ML estimates for known or invented materials:

LaTaMg$_{6}$ (P4/mmm, no. 123)
functional: ML-r2SCAN
plasma frequency: 3.2 eV